Estimates from a network trained on simulations for materials that may not exist

When InAs1−xPx (x = 0.9375)/InAs1−xSbx (x = 0.0625), strained to GaSb (001) is calculated with ML-HSE06 + SOC (remark: this method failed a lab check), the conduction-band edge of InAs0.9375Sb0.0625 above that of InAs0.0625P0.9375 is -0.43 eV. We ran ML-r²SCAN+rVV10 on the (001) surface of NaCa2ICl3F (P-1) and found that its ionization energy is 7.25 eV.